tetragonal Ru2MoGa (space group P4/mmm) by ML-r²SCAN → plasma frequency 5.76 eV
monoclinic Na3UAl6GaNi4 (space group C2/m) by ML-r²SCAN → plasma frequency 2.69 eV
orthorhombic In3CoNiRh (space group Cmmm) by ML-r²SCAN → plasma frequency 3.84 eV
cubic LiLuMg6 (space group P-43m) by ML-r²SCAN → plasma frequency 4.70 eV